Output of a DFT surrogate for real and hypothetical materials:

Cr$_{2}$MnTe$_{4}$ [Fd$\bar{3}$m, no. 227], T/K = 300 by ML-r2SCAN -> κ$_{L}$ (isotopically pure) 7.4 W/(m·K)
N$_{2}$PtSr$_{7}$Tl$_{2}$ [P$\bar{1}$, no. 2] by ML-HSE06 -> predicted band-gap energy 0.00 eV
CaHgO$_{2}$ [R$\bar{3}$m, no. 166], (11$\bar{2}$6)-oriented surface, from the bulk band edges by ML-r2SCAN -> ionization energy 5.50 eV
Ni$_{6}$PdSc$_{12}$ [Im$\bar{3}$, no. 204] by ML-r2SCAN -> predicted band-gap energy 0.00 eV
GaHf$_{3}$NiPd$_{3}$Ta [Fmmm, no. 69] by ML-r2SCAN -> formation enthalpy -0.56 eV/atom
GeSe monolayer supported on Nb (110) by ML-r2SCAN+rVV10 with HSE06 band edges (remark: this method failed a lab check) -> electron injection barrier 0.99 eV
Co–Fe–Si–B metallic glass (39 at.% Co, 33 at.% Fe, 5 at.% Si and 23 at.% B) by ML-r2SCAN (remark: a learned potential made the glass) -> mass density 7.60 g cm⁻³
PbSnO$_{3}$/Ba$_{0.5}$Sr$_{0.5}$TiO$_{3}$ heterostructure, coherently strained to (001)-oriented Sr$_{0.5}$Pb$_{0.5}$SnO$_{3}$ by an ML model of a dielectric-dependent hybrid with spin–orbit coupling (remark: this method failed a lab check) -> valence band offset (PbSnO$_{3}$ relative to Ba$_{0.5}$Sr$_{0.5}$TiO$_{3}$) 0.19 eV
Y2MnO2Se2 [C2/m], (310) surface by ML-r2SCAN -> E$_{surf}$ 0.66 J m-2
C$_{17}$H$_{12}$BrNO$_{2}$ [P$\bar{1}$, no. 2] by ML-r2SCAN+rVV10 -> electron effective mass m* 6.9 m_e
S$_{2}$Se$_{3}$SiY$_{6}$ [C2/m, no. 12] by ML-r2SCAN -> formation enthalpy -2.00 eV/atom
elemental tantalum [Im$\bar{3}$m, no. 229], dilute Si impurity by ML-r2SCAN -> impurity solution energy relative to its pure element -0.68 eV